| Crystal | Theory | Remark | Work of separation [J/m2] |
|---|---|---|---|
| two-layer LuHCl | ML-r²SCAN+rVV10 | this method failed a lab check | 0.236 |
| bilayer Zr5As2Te4 | ML-r²SCAN+rVV10 | this method failed a lab check | 0.382 |
| two-layer SiSb2Te4 | ML-r²SCAN+rVV10 | this method failed a lab check | 0.329 |
| two-layer YPS4 | ML-r²SCAN+rVV10 | this method failed a lab check | 0.217 |
| two-layer BH | ML-r²SCAN+rVV10 | this method failed a lab check | 0.179 |
| two-layer Bi3Te4 | ML-r²SCAN+rVV10 | this method failed a lab check | 0.332 |
| two-layer CoI2 | ML-r²SCAN+rVV10 | this method failed a lab check | 0.217 |
| two-layer LiI(H2O)2 | ML-r²SCAN+rVV10 | this method failed a lab check | 0.346 |
| two-layer ThSe2 | ML-r²SCAN+rVV10 | this method failed a lab check | 0.309 |
| bilayer ThSe3 | ML-r²SCAN+rVV10 | this method failed a lab check | 0.277 |
| two-layer NbReTe4 | ML-r²SCAN+rVV10 | this method failed a lab check | 0.347 |
| two-layer NbCoTe3 | ML-r²SCAN+rVV10 | this method failed a lab check | 0.344 |